compound; symmetry; system; theory; result
AlZn6; P4/nbm, no. 125; (001) face; ML-r2SCAN+rVV10; electron work function 4.29 eV
Sb4Te5As2; P-1; (001) surface; ML-r2SCAN+rVV10; ionization energy 4.80 eV